{"formula": "Ta2OF8", "sg": "C2/m", "xc": "ML-r2SCAN+rVV10", "CBM effective mass [m_e]": 2.16}